Properties predicted by machine learning for materials that may not exist

[ML-r2SCAN+rVV10 with HSE06 band edges] cubic BP(110)/tetragonal LaOF(001) heterojunction: valence band offset Ev(BP) − Ev(LaOF) = 2.7 eV
[ML-r2SCAN with HSE06 band edges] orthorhombic SrGa2S4 (Fddd, No. 70), S antisite on the Ga site (SGa) (remark: further charges may be stable): trap level Et − Ev (0/−1) = 1.8 eV